# Surrogate-model predictions for materials that may not exist (not simulated directly)

formula & space group & functional & resistivity at 300 K [μΩ cm] \\
\hline
Al$_{4}$ZnY & F$\bar{4}$3m, #216 & ML-r2SCAN & 19 \\
Mo$_{4}$CH$_{2}$ & Pbam, #55 & ML-r2SCAN & 20 \\
W$_{7}$Nb & P4/mmm, #123 & ML-r2SCAN & 5 \\
AuWP$_{2}$ & P6$_{3}$/mmc, #194 & ML-PBEsol with spin–orbit coupling & 27 \\
Ni3Nb4Zn & I4/mmm & ML-PBEsol & 50 \\
Ru$_{2}$PdMoMn$_{6}$Zr$_{2}$ & P4/mmm, #123 & ML-r2SCAN & 51 \\
CrYbSb$_{2}$ & P4/nmm, #129 & ML-r2SCAN & 31 \\
NiNa$_{2}$Si$_{3}$ & Fmmm, #69 & ML-r2SCAN & 29 \\
Hf6Ta9Ga7N7 & Cmce & ML-r2SCAN & 71 \\
SnGa$_{6}$Ag & P$\bar{1}$, #2 & ML-r2SCAN & 20 \\
MgSc$_{3}$C$_{4}$ & Immm, #71 & ML-r2SCAN & 31 \\
AlIr$_{2}$Ti$_{3}$B$_{4}$ & P6$_{3}$/mmc, #194 & ML-r2SCAN & 45 \\
Nb3Pt2 & P4/mmm & ML-PBEsol & 17 \\
Sr3Ca4Ag & P4/mmm & ML-r2SCAN & 22 \\
Er3HfCoB5Sb2 & Cm & ML-r2SCAN & 35 \\
Ti6Re2B & P-62m & ML-r2SCAN & 76 \\